Output of a DFT surrogate for possibly hypothetical materials.

ML-r2SCAN + SOC gives Ba(HSO3)2 (P-1) a conduction spin splitting of 0.0 meV. ML-r2SCAN + SOC predicts that triclinic CdI4S8Sb6 (P-1, no. 2) has a conduction spin splitting of 0.0 meV. ML-r2SCAN shifted to the HSE06 gap predicts that orthorhombic H2Sr (Pnma, no. 62) has a refractive index at long wavelengths of 1.92. ML-r2SCAN gives Sc6CoSn2 (P-62m) a colour CIELAB (L*) of 72.0.